# Neural-network predictions for real and hypothetical materials (not simulated directly)

Crystal	Space group	System	Theory	Remark	Result
Sn$_{7}$SiO$_{8}$(SO$_{4}$)$_{8}$	P$\bar{1}$	-	ML-hybrid DFT (HSE06)	-	ion-clamped dielectric constant 2.61
Po$_{2}$As$_{4}$Pb$_{9}$Se$_{16}$	C2/m	(101)-oriented surface	an ML model of the study of adsorption in HSE06 (starting from r2SCAN+rVV10's structures)	-	E$_{ads}$ of CO (HSE06) -0.20 eV
monolayer bismuth oxyiodide/nickel (100)	-	-	ML-r2SCAN+rVV10 with HSE06 band edges	this method failed a lab check	barrier height Φ$_{Bn}$ -0.52 eV
MgZnNiF$_{6}$	P$\bar{3}$1c	Mg–Zn antisite pair, charge: 0	ML-DFT (r2SCAN)	-	energy cost of swapping two nearby atoms -0.03 eV
amorphous Nb$_{0.82}$Ti$_{0.1}$Si$_{0.08}$O$_{x}$	-	-	ML-r2SCAN with HSE06's shift	a learned potential made the glass; this method failed a lab check	estimated Tauc gap energy E$_{T}$ 4.18 eV
EuSc2O4	Fd-3m	O vacancy	ML-hybrid DFT (HSE06)	further charges may be stable	charge-state transition level (0/+) referenced to the VBM 1.21 eV
tetragonal niobium arsenide (101)/orthorhombic Ca$_{3}$SiO (100)	-	-	ML-r2SCAN+rVV10 with HSE06 band edges	this method failed a lab check	barrier height Φ$_{Bn}$ 0.68 eV
Mg3Cd2P2RuCl8	P1	-	ML-r2SCAN+rVV10	-	estimated VBM–CBM gap 1.73 eV
trigonal SrMg$_{2}$Bi$_{2}$ (0001) deposited on hexagonal thallium indium disulfide (0001)	-	-	ML-r2SCAN+rVV10 with HSE06 band edges	-	E$_{v}$(SrMg$_{2}$Bi$_{2}$) - E$_{v}$(TlInS$_{2}$) 1.00 eV
silver containing dissolved mercury at 750 kelvin	-	-	ML-DFT (r2SCAN)	-	segregation free energy at grain boundaries (ΔF$_{seg}$) -0.13 eV
film of gadolinium monosilicide on c-BN (001)	-	-	ML-DFT (r2SCAN)	-	interface energy per unit area 3.20 J/m2
Mg2Fe	Ibam	(011) surface	ML-DFT (r2SCAN)	-	surface formation energy 1.00 J/m2
ThB$_{2}$Cu$_{2}$	P4/mbm	(210)-oriented surface	ML-DFT (r2SCAN)	-	surface formation energy 1.65 J/m2
Zn0.0625Cd0.9375Se/Zn0.3125Mg0.6875Te on GaSb(001)	-	-	ML-HSE06 + SOC	this method failed a lab check	E$_{c}$(Zn$_{0.3125}$Mg$_{0.6875}$Te) - E$_{c}$(Zn$_{0.0625}$Cd$_{0.9375}$Se) 1.55 eV
Sc$_{2}$AgB$_{2}$	P4/mbm	-	ML-DFT (r2SCAN)	-	shear modulus 85 GPa
Ti6Al2N	Fm-3m	(111) surface	ML-DFT (r2SCAN)	-	surface formation energy 2.04 J/m2
Zr$_{2}$SnO$_{2}$	I4/mmm	-	ML-DFT (PBEsol)	-	estimated VBM–CBM gap 0.00 eV
amorphous Si60Ag40	-	-	ML-r2SCAN+rVV10	a learned potential made the glass	Young modulus 78 GPa
V4InBiO8	Cm	-	ML-r2SCAN+rVV10	-	estimated VBM–CBM gap 0.00 eV
amorphous Ta35Ba32Ga18Ge15 oxide	-	-	ML-r2SCAN+rVV10	a learned potential made the glass	Young modulus 63 GPa
Y$_{3}$Ga$_{2}$Pt	Pmma	neutral Ga vacancy (VGa), Ga-rich	ML-DFT (r2SCAN)	-	E$_{f}$ 1.61 eV
NaFeO(SeO$_{3}$)	P2$_{1}$/c	-	ML-hybrid DFT (HSE06)	-	ion-clamped dielectric constant 3.55
ZnH$_{11}$C$_{12}$N$_{2}$O$_{6}$	P2$_{1}$/c	-	ML-r2SCAN+rVV10 and HSE06	-	static dielectric constant ε$_{0}$ 4.38
Ce2Y2Tl18Te15	C2/m	(001) surface	ML-r2SCAN+rVV10	-	ionisation energy 4.03 eV
Ca2Mg6Si3GeO16	Cmcm	-	ML-r2SCANh	-	ion-clamped dielectric constant 2.83
C11H12O7S	P21/m	-	ML-DFT (r2SCAN)	-	ion-clamped dielectric constant 2.68
SrAu3Ge	P4/nmm	neutral Au vacancy, Au-rich	ML-DFT (r2SCAN)	-	E$_{f}$ 0.43 eV
monolayer antimonene/palladium (111)	-	-	ML-r2SCAN+rVV10 with HSE06 band edges	this method failed a lab check	barrier height Φ$_{Bn}$ 1.01 eV
film of vanadium disilicide on indium arsenide (001)	-	-	ML-DFT (r2SCAN)	-	interface energy per unit area 1.64 J/m2
SrVO3Cl	Pnma	-	ML-G0W0 with spin-orbit coupling	-	estimated VBM–CBM gap 4.63 eV
BaMg2Ti2Fe2PoRu2	I4mm	-	ML-r2SCAN, quasi-harmonic to first order	-	r2SCAN-calculated average linear thermal expansivity at T = 300 K 12.1 ppm/°C
molybdenum dioxide (100)–lead (001) interface	-	-	ML-r2SCAN+rVV10	this method failed a lab check	interfacial cleavage energy 0.68 J/m2